Machine-learning estimates, not calculations

Formula & Space group & System & Method & Remark & Result \\
\hline
β-Ga2O3 & C2/m & S substituting for O next to an extra, interstitial Ni atom & estimated HSE06 & shallow levels aren't counted & (+2/+1) level measured from the valence band maximum 2.53 eV \\
cubic InP & F-43m & 1NN complex of Cl substituting for P with N occupying one P site & ML-estimated HSE06 & shallow levels aren't counted & ε(+2/+1) referenced to the valence band edge 1.06 eV \\
o-HfO2 & Pca21 & Cu_Hf-F_i complex & ML-predicted HSE06 & shallow levels aren't counted & transition level above valence band (-2/-3) 2.52 eV \\
wurtzite AlN & P63mc & P_N-Si_Al complex & ML-predicted HSE06 & shallow levels aren't counted & transition level above valence band (+1/-1) 5.18 eV \\
rutile SnO2 & - & Mn on Sn's site next to N on O's site & estimated HSE06 & shallow levels aren't counted & location of ε(0/-1) above the valence band edge 2.5 eV \\
hafnon (HfSiO4) & - & Sn substituting for Hf and the F-on-O substitution side by side & estimated HSE06 & shallow levels aren't counted & transition level above valence band (+1/-1) 4.44 eV \\
cubic Sc2O3 & Ia-3 & substitutional P on the Sc site next to one Na atom in place of a host Sc atom & ML-HSE06 & shallow levels aren't counted & -2/-4 level, VBM-referenced 5.33 eV \\
alpha-quartz SiO2 & - & Sc on the Si sublattice and a single Hf atom replacing Si on neighbouring sites & ML-HSE06 & shallow levels aren't counted & +1/0 level relative to the VBM 0.63 eV \\
diamond & - & Pt at a site normally held by C directly beside B occupying one C site & estimated HSE06 & shallow levels aren't counted & transition level above valence band (0/-1) 2.81 eV \\
zinc-blende SiGe & - & B on Ge's site next to Mg on Ge's site, an ordered alloy & ML-estimated HSE06 & shallow levels aren't counted & -1/-3 ionization level above the VBM 0.6 eV \\
rhombohedral LaAlO3 & - & 1NN complex of As substituting for O with Si occupying one Al site & ML-estimated HSE06 & shallow levels aren't counted & position of the +2/+1 level above the VBM 2.07 eV \\
zinc-blende GaP & - & one O atom in place of a host P atom directly beside F substituting for P & ML-predicted HSE06 & shallow levels aren't counted & energy of the +3/+2 transition above the valence band top 0.47 eV \\
θ-Al2O3 & - & Nb replacing an Al atom next to Zn in place of one Al atom & ML-estimated HSE06 & shallow levels aren't counted & transition level above valence band (+2/+1) 0.01 eV \\
bixbyite Y2O3 & - & 1NN complex of the Se_O substitutional defect with Al substituting for Y & ML-HSE06 & shallow levels aren't counted & transition level above valence band (-1/-2) 5.6 eV \\
anatase (TiO2) & - & W occupying one Ti site directly beside Nb at a site normally held by Ti & ML-HSE06 & shallow levels aren't counted & position of the +3/+2 level above the VBM 3.13 eV \\
alpha-quartz GeO2 & - & Te on O's site next to interstitial N & estimated HSE06 & shallow levels aren't counted & -1/-2 ionization level above the VBM 5.06 eV \\
rock-salt MgO & - & complex of the O vacancy and an extra, interstitial K atom & ML-HSE06 & shallow levels aren't counted & (+2/+1) level measured from the valence band maximum 2.95 eV \\
monoclinic ZrO2 & P21/c & C at a site normally held by Zr and a vacant Zr site on neighbouring sites & surrogate HSE06 & shallow levels aren't counted & +1/0 ionization level above the VBM 0.85 eV \\
HfZrO4 & Pc & Fe_Zr-Mg_Zr pair, an ordered alloy & estimated HSE06 & shallow levels aren't counted & -3/-4 level, VBM-referenced 3.58 eV \\
wurtzite BeO & - & first-neighbour pair formed by Nb on the Be sublattice and a single La atom replacing Be & ML-HSE06 & shallow levels aren't counted & +4/+3 level, VBM-referenced 1.94 eV \\
β-Si3N4 & - & 1NN complex of the N_i defect with the Ba-on-Si substitution & ML-predicted HSE06 & shallow levels aren't counted & ε(-2/-3) above the valence band maximum 4.03 eV \\
wurtzite ZnO & - & Mn on Zn's site next to interstitial H & ML-estimated HSE06 & shallow levels aren't counted & ε(+2/+1) referenced to the valence band edge 0.36 eV \\
4H-SiC & - & oxygen atom occupying a carbon site paired with antimony substituting for silicon & ML-HSE06 & shallow levels aren't counted & transition level above valence band (+3/+2) 0.45 eV \\
wurtzite GaN & P63mc & 1NN complex of Te on the N sublattice with one K atom in place of a host Ga atom & ML-HSE06 & shallow levels aren't counted & thermodynamic +3/+1 level above the valence band 0.54 eV \\